Surrogate-model predictions for possibly hypothetical materials (not first-principles results).

When Sc3Fe9Bi4O24 [R32] is calculated with ML-r2SCAN+U, the estimated energy band gap is 2.18 eV.